Surrogate-model predictions

{"compound": "ZrO2", "space_group": "P42/nmc", "system": "Hf migration by the interstitial mechanism, tetragonal, charge +2", "method": "ML-estimated r²SCAN", "migration barrier [eV]": 2.17}
{"compound": "GaN", "space_group": "P63mc", "system": "Ta migration by the interstitial mechanism, wurtzite, charge +1", "method": "ML-predicted r²SCAN", "migration barrier [eV]": 1.82}
{"compound": "HfZrO4", "space_group": "Pc", "system": "Fe on Zr's site next to Si on O's site, an ordered alloy", "method": "estimated HSE06", "remark": "shallow levels aren't counted", "transition level above valence band (+5/+4) [eV]": 1.83}
{"compound": "InP", "system": "Te_{P}-Mn_{i} complex", "method": "estimated HSE06", "remark": "shallow levels aren't counted", "transition level above valence band (+3/+2) [eV]": 0.06}
{"compound": "monoclinic HfO2", "system": "Se_{O}-Li_{i} complex", "method": "surrogate HSE06", "remark": "shallow levels aren't counted", "transition level below conduction band (+7/+5) [eV]": 5.16}
{"compound": "ZnTe", "system": "Li_{Zn}-Te_{i} complex", "method": "ML-HSE06", "binding energy (positive if they attract) (Li_Zn(-1) + Te_i(+2) → Li_Zn–Te_i(+1)) [eV]": 1.14}
{"compound": "diamond-cubic Ge", "space_group": "Fd-3m", "system": "S on Ge's site next to interstitial N", "method": "estimated HSE06", "binding energy (positive if they attract) (S_Ge(+1) + N_i(0) → S_Ge–N_i(+1)) [eV]": 1.51}
{"compound": "monoclinic Ga2O3", "system": "Lu_{Ga}-O_{i} complex", "method": "estimated HSE06", "remark": "shallow levels aren't counted", "transition level above valence band (+1/0) [eV]": 1.39}
{"compound": "Si", "system": "vanadium hopping between interstitial positions, q = -1", "method": "surrogate r²SCAN", "migration barrier [eV]": 1.35}
{"compound": "GaP", "system": "N hopping between interstitial positions, q = -1", "method": "ML-estimated HSE06", "migration barrier [eV]": 1.58}
{"compound": "zinc-blende BN", "space_group": "F-43m, cubic", "system": "Cu hopping between interstitial positions, q = 0", "method": "surrogate r²SCAN", "migration barrier [eV]": 0.59}
{"compound": "4H-SiC", "space_group": "P63mc, hexagonal", "system": "B_{C}-Na_{C} complex", "method": "estimated HSE06", "remark": "shallow levels aren't counted", "transition level above valence band (0/-1) [eV]": 1.69}
{"compound": "c-In2O3", "system": "Fe_{In}-K_{i} complex", "method": "ML-predicted HSE06", "binding energy (positive if they attract) (Fe_In(0) + K_i(+1) → Fe_In–K_i(+1)) [eV]": 0.19}
{"compound": "alpha-Al2O3", "space_group": "R-3c, rhombohedral", "system": "H_{i}-Mn_{i} complex", "method": "ML-estimated HSE06", "remark": "shallow levels aren't counted", "transition level above valence band (-1/-2) [eV]": 7.81}
{"compound": "C54 TiSi2", "space_group": "Fddd, orthorhombic", "system": "V_{Si}-mediated La_{Si} diffusion", "method": "estimated r²SCAN", "migration barrier [eV]": 2.09}
{"compound": "rhombohedral LaAlO3", "space_group": "R-3c, rhombohedral", "system": "Hf_{Al}-Mn_{Al} complex", "method": "ML-predicted HSE06", "binding energy (positive if they attract) (Hf_Al(+1) + Mn_Al(0) → Hf_Al–Mn_Al(+1)) [eV]": 0.21}
{"compound": "cubic diamond (C)", "system": "Ag_{C}-Al_{C} complex", "method": "surrogate HSE06", "remark": "shallow levels aren't counted", "transition level above valence band (-1/-2) [eV]": 3.25}
{"compound": "rock-salt ZrN", "space_group": "Fm-3m, cubic", "system": "V_{N}-mediated Cl_{N} diffusion", "method": "ML-estimated r²SCAN", "migration barrier [eV]": 3.59}
{"compound": "wurtzite AlN", "space_group": "P63mc", "system": "Fe on Al's site next to interstitial Fe", "method": "ML-estimated HSE06", "remark": "shallow levels aren't counted", "transition level below conduction band (+1/0) [eV]": 3.01}
{"compound": "zinc-blende ZnSe", "space_group": "F-43m", "system": "Be on Zn's site next to interstitial Cr", "method": "estimated HSE06", "binding energy (positive if they attract) (Be_Zn(0) + Cr_i(+2) → Be_Zn–Cr_i(+2)) [eV]": 0.24}
{"compound": "bulk 2H-MoS2", "space_group": "P63/mmc, hexagonal", "system": "O hopping between interstitial positions, q = 0", "method": "ML-r²SCAN", "migration barrier [eV]": 1.36}
{"compound": "cubic Sc2O3", "system": "Li_{Sc}-Nb_{Sc} complex", "method": "surrogate HSE06", "remark": "shallow levels aren't counted", "transition level above valence band (0/-1) [eV]": 4.3}
{"compound": "hafnon (HfSiO4)", "system": "In_{Hf}-Ti_{Hf} complex", "method": "ML-estimated HSE06", "binding energy (positive if they attract) (Fermi level at the conduction band's bottom) [eV]": -0.6}
{"compound": "MgO", "space_group": "Fm-3m", "system": "Br on O's site next to Ga on Mg's site", "method": "ML-predicted HSE06", "binding energy (positive if they attract) (between neutral defects) [eV]": 2.31}